Estimates from a network trained on simulations for materials that may not exist (not first-principles results).

## TaCo4Au (No. 216)
ML-r²SCAN results
unscreened plasma frequency: 3.27 eV

## ErGa3/GaAs(001) Schottky junction
ML-r²SCAN results
interfacial energy per unit area (γ_int): 0.19 J/m²

## Te3PdPt (No. 2)
ML-r²SCAN results
bulk modulus K: 47.7 GPa

## CaBi2O4 (No. 14), Ca vacancy migration, ion charge: 2, path: the easiest
ML-r2SCAN+U on a learned potential's paths results
diffusion energy barrier: 1.44 eV